Learned estimates of DFT results for known or invented materials:

ML-r²SCAN+U run on monoclinic BaNi(SO4)2 (No. 12) finished: electron effective mass = 16.8 m_e
ML-r²SCAN+rVV10 run on rhombohedral CdBr2 (cadmium(II) bromide) (No. 166) finished: electron effective mass = 0.31 m_e
ML-r²SCAN+rVV10, without spin-orbit coupling, over all directions run on orthorhombic HfAl3Sn2Te9 (No. 62) finished: electron effective mass = 1.33 m_e
ML-r2SCAN run on BaCd5Hg4S10 (Cc) finished: electron effective mass = 0.152 m_e
ML-r2SCAN run on orthorhombic ZnSeO4 (zinc selenate) (No. 63) finished: electron effective mass = 0.39 m_e
ML-r²SCAN+U run on triclinic Nb4In4Ga2Mo2O19 (No. 1) finished: electron effective mass = 1.94 m_e
ML-r2SCAN run on orthorhombic KLiBaF4 (No. 63) finished: electron effective mass = 0.64 m_e
ML-r²SCAN+rVV10 run on tetragonal RbCsLi2S2 (No. 99) finished: electron effective mass = 0.39 m_e
ML-r2SCAN run on monoclinic AgNb13O33 (No. 12) finished: electron effective mass = 0.88 m_e
ML-r2SCAN run on tetragonal Er2MoO5 (No. 83) finished: electron effective mass = 2.02 m_e
ML-r²SCAN+rVV10 run on Ba2ZnSbP (Cmc21) finished: electron effective mass = 0.52 m_e
ML-r2SCAN run on cubic SnSi15F64 (No. 215) finished: electron effective mass = 1.62 m_e